Surrogate-model predictions

Q: What does surrogate HSE06 give for substitutional C on the Hf site adjacent to interstitial F in baddeleyite-type HfO2?
A: The charge-conserving binding energy for C_Hf(+1) + F_i(+1) → C_Hf–F_i(+2) is 1.1 eV.